## AlSb(001) contacted by Zr₂Si
ML-DFT-r2SCAN results
interface energy E_int: 0.71 J/m^2